# Predictions of a model fitted to DFT for real and hypothetical materials (not first-principles results)

[ML-r²SCAN+rVV10 and r²SCAN] tetragonal beryllium indium sulfide BeIn₂S₄ (space group #82): frequency of the strongest IR mode = 480 cm⁻¹